# ML estimates for materials that may not exist (not calculations)

We ran ML-r²SCAN on the (1 1 0) face of Pd17Te15 (Pm-3m) and found that its meta-GGA (r2SCAN) adsorption energy for *C is 3.83 eV.
When melt-quenched amorphous (SiO2)0.535(B2O3)0.254(Ta2O5)0.155(HfO2)0.056 is calculated with ML-r²SCAN+rVV10 (remark: a learned potential made the glass), the mass density (ρ) is 3.69 g cm⁻³.
We ran ML-r²SCAN on ordered Ba1.5Ca0.5CdWO6 (Pnma) (remark: without LO-TO splitting) and found that its highest-frequency Γ mode without LO–TO splitting is 844 1/cm.
We ran ML-r²SCAN on melt-quenched amorphous (Al2O3)0.333(SiO2)0.667 (remark: a learned potential made the glass) and found that its ΔEf is -2.99 eV per atom.
We ran ML-r²SCAN on ScLuSe2O (R-3m) and found that its hole effective mass mh* is 0.51 mₑ.
When the (1 0 -1) face of Al7Ga24LuN32 (P21) is calculated with an ML model of the study of adsorption in HSE06+D4 (starting from r²SCAN's structures), the adsorption energy of oxygen from HSE06 with the D4 dispersion correction is 1.87 eV.
We ran ML-HSE06+SOC on the junction between Zn0.3125Cd0.6875Se and In0.4375Al0.5625As on a (001) InP substrate (remark: this method failed a lab check) and found that its barrier height for holes going from the first layer to the second layer is -0.55 eV.
We ran ML-HSE on AgGaGeTe4 (I-4) and found that its predicted bandgap is 1.16 eV.